Rough figures, taken from calculations and perturbed at random

| crystal | system | method | remark | result |
|---|---|---|---|---|
| β-Ga2O3 | substitutional Cl on the O site next to C on the O sublattice | approximate HSE06 | C_O–Cl_O(+5) may not be converged; the host may rearrange around C_O–Cl_O(+5) | energy lowering upon pairing, C_O(+4) + Cl_O(+1) → C_O–Cl_O(+5) -0.9 eV |
| monoclinic HfO2 | S_O substitutional defect adjacent to W at a site normally held by Hf | approximate HSE06 | some electrons of S_O–W_Hf(-3) may be the host's own; some electrons of S_O–W_Hf(-4) may be the host's own; a level of S_O–W_Hf may be missing | depth of the -3/-4 level below the CBM 0.05 eV |
| wurtzite GaN | first-neighbour pair formed by a vacancy left by a missing Ga atom and a vacancy left by a missing N atom | approximate HSE06 | - | defect-pair binding energy for v_Ga(-3) + v_N(+1) → v_Ga–v_N(-2) 2.98 eV |
| α-Al2O3 | Ga occupying one Al site with the Y_Al substitutional defect as its nearest neighbour | approximate HSE06 | - | charge-conserving binding energy for Ga_Al(0) + Y_Al(+1) → Ga_Al–Y_Al(+1) 0.09 eV |
| alpha-quartz SiO2 | Mg-on-Si substitution and one Cu atom in an interstitial position on neighbouring sites | approximate HSE06 | Mg_Si–Cu_i(0) can rearrange into a lower defect; Mg_Si–Cu_i can rearrange into a lower defect | transition level above valence band (0/-1) 4.21 eV |